Neither calculated nor measured, every value below is a machine-learned model's estimate of what the named method would find. Some random noise has been added.

With the estimated HSE06 functional, the pair binding energy (energy of the isolated neutral defects minus that of the neutral pair) for one Pd atom in an interstitial position adjacent to a vacancy on the Si sublattice in zircon, ZrSiO4 works out to 9.5 eV.
With the estimated HSE06 functional, the defect binding energy (pair and separate parts all uncharged, positive means bound) for one Nb atom in an interstitial position immediately neighbouring the Sr-on-Ga substitution in β-Ga2O3 works out to 4.47 eV.
For the neutral-pair binding energy for the Se_O substitutional defect paired with the N_O substitutional defect at nearest-neighbour distance in Y2O3, the estimated HSE06 value is 0.54 eV.
Estimated HSE06 defect-defect binding energy for one Pd atom in an interstitial position with B at an interstitial site as its nearest neighbour in Si3N4 (remark: all defects neutral): 2.14 eV.
